Estimated by a model fitted to DFT

compound & functional & remark & work of separation [J/m²] \\
\hline
cubic Cu3Au(110)/orthorhombic Pd2B(101) interface & surrogate r²SCAN+rVV10 & - & 2.8 \\
Im-3m Ta(100) on I4/mcm CoSn2(110) & surrogate r²SCAN+rVV10 & - & 3.77 \\
C2/m CoGe(001) on Fd-3m ZnAl2O4(100) & surrogate r²SCAN+rVV10 & this method failed a lab check: work of separation & 2.08 \\
orthorhombic SrCaGe(001)/trigonal Sm2O2Se(01-11) interface & surrogate r²SCAN+rVV10 & - & 0.88 \\
body-centered tetragonal indium(110)/delafossite cuprous chromite (01-12) interface & surrogate r²SCAN+rVV10 & this method failed a lab check: work of separation & 0.77 \\
orthorhombic nickel germanide (011)/bcc niobium(110) interface & surrogate r²SCAN+rVV10 & - & 3.41 \\
fcc gold(110)/rhombohedral yttrium oxyfluoride (0001) interface & surrogate r²SCAN+rVV10 & this method failed a lab check: work of separation & 0.47 \\
orthorhombic antimony selenide (100)/rock-salt potassium hydride (100) interface & surrogate r²SCAN+rVV10 & - & 0.25 \\
monoclinic Pt3Si(10-1)/orthorhombic Nb2B3(010) interface & surrogate r²SCAN+rVV10 & - & 4.46 \\
fluorite-type praseodymium dihydride (111)/tetragonal niobium phosphide (001) interface & surrogate r²SCAN+rVV10 & - & 2.57 \\
aluminum(001)–calcium fluoride (110) (fluorite structure) interface & surrogate r²SCAN+rVV10 & this method failed a lab check: a work of adhesion's change between two substrates & 0.4 \\
Al3Sc(111)–dimolybdenum nitride (001) (anti-anatase structure) interface & surrogate r²SCAN+rVV10 & this method has passed no lab check, and failed one on pairs that react & 3.06 \\
WC-type molybdenum phosphide (10-10)/cubic scandium trialuminide (110) interface & surrogate r²SCAN+rVV10 & - & 2.76 \\
orthorhombic copper monotelluride (001)/fcc palladium(100) interface & surrogate r²SCAN+rVV10 & - & 1.89 \\
Fe(110) on LiNbO3(11−20) (lithium niobate structure) & surrogate r²SCAN+rVV10 & this method failed a lab check: a work of adhesion's change between two substrates & 1.5 \\
tetragonal niobium phosphide (001)/titanium dioxide (112) [I4_1/amd] interface & surrogate r²SCAN+rVV10 & this method failed a lab check: work of separation & 2.14 \\